Estimated by a model fitted to DFT

ML-estimated r2SCAN+rVV10 predicts that trigonal GeO2 (01-11) on orthorhombic inverse perovskite Sr3SiO (010) has a work of separation per unit area of 3.01 J/m^2.
ML-estimated r2SCAN+rVV10 gives C2/m NbAs2(001) on Cmcm SrSn(001) a work of separation per unit area of 1.8 J/m^2.
ML-estimated r2SCAN+rVV10 gives P63/mmc Sr(0001) on I4/mmm Pa(110) a work of separation per unit area of 1.61 J/m^2.
ML-estimated r2SCAN+rVV10 gives monoclinic TaSb2 (10-1) on hexagonal LiO (10-10) (remark: this method failed a lab check: work of separation) a work of separation per unit area of 0.53 J/m^2.
ML-estimated r2SCAN+rVV10 gives Cmc21 Ca3Ti2O7(110) on Cmc21 Si2N2O(110) a work of separation per unit area of 2.37 J/m^2.
ML-estimated r2SCAN+rVV10 gives P4/mmm CuAu(001) on I4/mmm Pt2Si(101) a work of separation per unit area of 3.17 J/m^2.
ML-estimated r2SCAN+rVV10 predicts that Pa-3 PdAs2(111) on P63/mmc Na3P(0001) (remark: this method failed a lab check: work of separation) has a work of separation per unit area of 1.27 J/m^2.
ML-estimated r2SCAN+rVV10 predicts that tetragonal WB (112) on tetragonal TaMoN (001) has a work of separation per unit area of 2.52 J/m^2.
ML-estimated r2SCAN+rVV10 predicts that cubic CuI (111)A on orthorhombic SrCaSi (001) has a work of separation per unit area of 0.74 J/m^2.
ML-estimated r2SCAN+rVV10 predicts that orthorhombic Nb2C (201) on tetragonal ZnF2 (100) (remark: this method failed a lab check: work of separation) has a work of separation per unit area of 1.86 J/m^2.
ML-estimated r2SCAN+rVV10 gives chalcopyrite CaGeN2 (001) on tetragonal Sr3Ti2O7 (001) a work of separation per unit area of 1.78 J/m^2.
ML-estimated r2SCAN+rVV10 predicts that P63mc InN(10-10) on I41/amd ZrSiO4(100) has a work of separation per unit area of 0.93 J/m^2.
ML-estimated r2SCAN+rVV10 predicts that α-Co2Si (100) on cubic Cs2PtCl6 (100) (remark: this method failed a lab check: work of separation) has a work of separation per unit area of 0.64 J/m^2.
ML-estimated r2SCAN+rVV10 predicts that chalcopyrite CuAlTe2 (110) on cubic Th3P4 (110) has a work of separation per unit area of 1.16 J/m^2.
ML-estimated r2SCAN+rVV10 gives Rh (001) in contact with berlinite-structured AlPO4 (10−12) (remark: this method failed a lab check: a work of adhesion's change between two substrates) an interface separation energy of 0.98 J/m^2.
ML-estimated r2SCAN+rVV10 predicts that C2/m NbTe2(20-1) on R-3m KHoS2(10-14) (remark: this method failed a lab check: work of separation) has a work of separation per unit area of 0.34 J/m^2.
ML-estimated r2SCAN+rVV10 predicts that Fd-3m YNi2(110) on Pm-3m MgAu(100) has a work of separation per unit area of 2.87 J/m^2.
ML-estimated r2SCAN+rVV10 gives face-centered cubic Rh (100) on rhombohedral RbSmO2 (10-14) (remark: this method failed a lab check: work of separation) a work of separation per unit area of 1.33 J/m^2.
ML-estimated r2SCAN+rVV10 predicts that trigonal Sc2C (0001) on tetragonal BaTiO3 (210) (remark: this method failed a lab check: work of separation) has a work of separation per unit area of 2.57 J/m^2.
ML-estimated r2SCAN+rVV10 gives L12 Ni3Si (110) on cubic Ca (111) a work of separation per unit area of 3.15 J/m^2.
ML-estimated r2SCAN+rVV10 predicts that hexagonal Hf5Ge3 (10-11) on cubic GaAs (110) (remark: this method failed a lab check: work of separation) has a work of separation per unit area of 2.03 J/m^2.
ML-estimated r2SCAN+rVV10 gives tetragonal TiAl3 (001) on orthorhombic PdGe (101) a work of separation per unit area of 2.84 J/m^2.
ML-estimated r2SCAN+rVV10 gives face-centered cubic Pd (111) on rhombohedral ZnTiO3 (10-14) (remark: this method failed a lab check: work of separation) a work of separation per unit area of 1.29 J/m^2.
ML-estimated r2SCAN+rVV10 gives hexagonal SrAg5 (10-10) on hexagonal NbN (10-10) a work of separation per unit area of 1.93 J/m^2.